Eu5AlIn4 (P4/mmm)
functional: ML-r2SCAN meta-GGA
ρ0λ product: 21.3 ×10⁻¹⁶ Ω m²

Ti2TaHf5 (I4/mmm)
functional: ML-r2SCAN meta-GGA
ρ0λ product: 10.2 ×10⁻¹⁶ Ω m²

V2Nb2Ir3 (#14)
functional: ML-r2SCAN meta-GGA
ρ0λ product: 16.1 ×10⁻¹⁶ Ω m²

RaSrRuO4 (I4mm)
functional: ML-r2SCAN meta-GGA
ρ0λ product: 32.8 ×10⁻¹⁶ Ω m²

Au7ScCa2Ge3 (#119)
functional: ML-r2SCAN meta-GGA
ρ0λ product: 21.8 ×10⁻¹⁶ Ω m²

Sr4IrGa (C2/c)
functional: ML-r2SCAN meta-GGA
ρ0λ product: 57.4 ×10⁻¹⁶ Ω m²

Nb2TaHf6Ce3C12 (#156)
functional: ML-r2SCAN meta-GGA
ρ0λ product: 27.2 ×10⁻¹⁶ Ω m²

Al9Co2Fe (#123)
functional: ML-r2SCAN meta-GGA
ρ0λ product: 23.7 ×10⁻¹⁶ Ω m²

GaMg6Sc3 (#11)
functional: ML-r2SCAN meta-GGA
ρ0λ product: 23.3 ×10⁻¹⁶ Ω m²

SrLa2GaC (P1)
functional: ML-r2SCAN+rVV10
ρ0λ product: 36.8 ×10⁻¹⁶ Ω m²

PdIrNi4 (#123)
functional: ML-r2SCAN meta-GGA
ρ0λ product: 6.39 ×10⁻¹⁶ Ω m²

AlGa16Zr2 (#160)
functional: ML-r2SCAN meta-GGA
ρ0λ product: 17.5 ×10⁻¹⁶ Ω m²

Sn2MnTeO8 (#65)
functional: ML-r2SCAN+U
ρ0λ product: 97 ×10⁻¹⁶ Ω m²

Al8NiZr2 (#123)
functional: ML-r2SCAN meta-GGA
ρ0λ product: 15.5 ×10⁻¹⁶ Ω m²

CuHf4C3 (#194)
functional: ML-r2SCAN meta-GGA
ρ0λ product: 19.4 ×10⁻¹⁶ Ω m²

Mn2CaSbN (#63)
functional: ML-r2SCAN meta-GGA
ρ0λ product: 115 ×10⁻¹⁶ Ω m²

Hf2Na3Co2 (C2/m)
functional: ML-r2SCAN meta-GGA
ρ0λ product: 34.0 ×10⁻¹⁶ Ω m²

Ga6RhSr2 (#12)
functional: ML-r2SCAN meta-GGA
ρ0λ product: 24.6 ×10⁻¹⁶ Ω m²

CoNi (C2)
functional: ML-r2SCAN meta-GGA
ρ0λ product: 7.6 ×10⁻¹⁶ Ω m²

InY5Se4 (#87)
functional: ML-r2SCAN+rVV10
ρ0λ product: 24.6 ×10⁻¹⁶ Ω m²

Co5Ti2PB2 (#127)
functional: ML-r2SCAN meta-GGA
ρ0λ product: 18.4 ×10⁻¹⁶ Ω m²

BiNb2Y3Sb4 (#1)
functional: ML-r2SCAN meta-GGA
ρ0λ product: 43.1 ×10⁻¹⁶ Ω m²

MnAgO3 (#65)
functional: ML-r2SCAN+U
ρ0λ product: 35.4 ×10⁻¹⁶ Ω m²

Y8CP3Se4 (#166)
functional: ML-r2SCAN+rVV10
ρ0λ product: 22.9 ×10⁻¹⁶ Ω m²